Estimates, from a fitted model

For each compound: ML-estimated ionization energy [eV]; ML-estimated shear modulus [gigapascals]; ML-estimated melting point T_m [K]; ML-estimated characteristic Debye temperature [K]; ML-estimated forbidden gap [eV]
ZrS₀.₃₃Se₁.₆₇ is 6.34, 24, 1551, 230, 1.2
Nd₂Hf₂O₅.₆S₁.₄ is 5.97, 71, 2369, 380, 3.3
PtS0.5Se1.5 is 5.52, 31, 1216, 220, 0.8
PbCuSeF is 5.12, 23, 1077, 210, 1.6
strontium magnesium phosphide (SrMg₂P₂) [P3̄m1] is 4.58, 42, 1827, 420, 2.1